Estimates for ideal, clean interfaces

cubic Fe(110)/hexagonal Pt₂B(10-10) interface | surrogate r2SCAN+rVV10 | work of separation (WoS): 4.4 J m⁻²
Pnma Co2Si(001) on Fm-3m Cu(110) | surrogate r2SCAN+rVV10 | work of separation (WoS): 3.4 J m⁻²
Cu3Au-type HfIr₃(110)/cubic ScAuSn(110) interface | surrogate r2SCAN+rVV10 (remark: this method failed a lab check: work of separation) | work of separation (WoS): 4 J m⁻²
orthorhombic Sr₂SnS₄(100)/cubic pyrochlore Ca₂Ta₂O₇(110) interface | surrogate r2SCAN+rVV10 | work of separation (WoS): 0.6 J m⁻²
tetragonal NbTe₄(111)/TaN(10-10) [P-6m2] interface | surrogate r2SCAN+rVV10 | work of separation (WoS): 0.5 J m⁻²
body-centered cubic Li(110)/face-centered cubic Pt(110) interface | surrogate r2SCAN+rVV10 | work of separation (WoS): 4 J m⁻²
P-Ti₃AlC(100)/orthorhombic BiInO₃(110) interface | surrogate r2SCAN+rVV10 (remark: this method failed a lab check: work of separation) | work of separation (WoS): 2.6 J m⁻²
Pm-3m LaPd3(100) on P4/mmm BaNb7O9(001) | surrogate r2SCAN+rVV10 | work of separation (WoS): 2.6 J m⁻²
I4/mcm W2B(101) on P63/mmc Nd(0001) | surrogate r2SCAN+rVV10 | work of separation (WoS): 3.4 J m⁻²
rhombohedral KPrS₂(10-14)/trigonal GeO₂(10-10) interface | surrogate r2SCAN+rVV10 | work of separation (WoS): 1.3 J m⁻²
cubic LaNi₂(111)/trigonal BaMg₂P₂(0001) interface | surrogate r2SCAN+rVV10 (remark: this method failed a lab check: work of separation) | work of separation (WoS): 1.3 J m⁻²
Fm-3m Cu(100) on P63/mmc BaAgSb(10-12) | surrogate r2SCAN+rVV10 (remark: this method failed a lab check: work of separation) | work of separation (WoS): 1.7 J m⁻²